# Estimates from a network trained on simulations for possibly hypothetical materials

an ML model of the study of adsorption in HSE06+D4 (starting from r2SCAN's structures) run on Lu2Hf5N8 [I4/mmm], (110) surface finished: H adsorption energy (HSE06+D4) = -0.40 eV